compound	space group	system	theory	isochoric heat capacity Cv [MJ/(m³ K)]
Cs₃GeSe₃	C2/c, monoclinic	absolute temperature 300 K	ML-r²SCAN	1.1